Output of a DFT surrogate for possibly hypothetical materials (not simulated directly)

Compound; Symmetry; Case; Theory; Remark; Result
monolayer PdSe2 on a RhTe2 electrode; -; -; ML-r²SCAN+rVV10; -; W_ad (unrelaxed) 0.33 J/m²
NbB2/AlSb (001) contact; -; -; ML-r²SCAN with HSE06 band edges; this method failed a lab check; Schottky barrier Φ_n 0.89 eV
AlIn4Au5; P4/mmm; -; ML-r²SCAN; -; predicted bandgap energy 0.00 eV
Na2Zr3OF12; R-3m; (0001) surface, from the bulk band edges; ML-r²SCAN; -; ionisation energy 8.51 eV
SrPdZnSb2; P4/nmm; -; ML-GGA-PBEsol; -; predicted bandgap energy 0.00 eV
Dy5Ni2Sb; I4/mcm; (100) surface; ML-r²SCAN+rVV10; -; E_surf 1.20 J/m²
a-Be0.8Ca0.2O/GaN; -; -; ML-r²SCAN with hybrid band edges; "a learned potential made the glass; this method failed a lab check"; conduction band discontinuity (barrier for electrons) 2.40 eV
Ti9Al3GaRh3; P63/mmc; -; ML-r²SCAN; -; bulk modulus 145 GPa
AuYGa; Pmn21; (010) surface; ML-RPBE; -; ΔE_H (RPBE) -0.35 eV
Sc3CuO; Pm-3m; -; ML-r²SCAN; -; predicted bandgap energy 0.00 eV
Y3Ni6Ge2; Im-3m; -; ML-r²SCAN; -; bulk modulus 118 GPa
Ca3Au3Zn8; Immm; (112) surface; ML-r²SCAN; -; E_surf 0.95 J/m²
Mn3Fe9O5F19; Pca21; -; ML-r²SCAN+U, without spin-orbit coupling, averaged at 300 K, over all directions; -; average hole effective mass 34 m_0
Cu16InGa15Sb24S8; P1; -; ML-HSE; -; predicted bandgap energy 0.31 eV
zirconium (Zr); P63/mmc; isolated Ag solute atom; ML-r²SCAN; -; solution enthalpy referenced to the pure solute element 0.29 eV
junction between β-Ga0.5Al1.5O3 and β-Ga1.25Al0.75O3 (substrate: β-Al0.25Ga1.75O3(010)); -; -; an ML model of a dielectric-dependent hybrid with spin–orbit coupling; this method failed a lab check; electron barrier from β-Al1.5Ga0.5O3 into β-Al0.75Ga1.25O3 -0.71 eV